Approximate values from a learned model for possibly hypothetical materials (not simulated directly):

We ran ML-r2SCAN+U on Sm3GaO6 (space group Cmc21) (remark: 4f levels left out) and found that its gap slope with pressure is 25 meV/GPa.

We ran ML-r2SCAN with HSE06 band edges on a lithium-on-radium antisite defect (Li_Ra) in Ra4LiAuO6 (space group Cmcm) (remark: further charges may be stable) and found that its transition level below conduction band (+1/0) is 3.06 eV.